{"formula": "Ag₆Ga₁₁Zn₂Y₁₀", "sg": "Cmcm", "xc": "ML-r2SCAN", "formation enthalpy [eV per atom]": -0.59}
{"formula": "CeKO₂", "sg": "R3̄m", "xc": "ML-r²SCAN+U", "formation enthalpy [eV per atom]": -2.97}
{"formula": "Bi₂Co₂Y₇", "sg": "Imm2", "xc": "ML-r2SCAN", "formation enthalpy [eV per atom]": -0.42}
{"formula": "NiPd₃P", "sg": "R3̄m", "xc": "ML-r2SCAN", "formation enthalpy [eV per atom]": -0.36}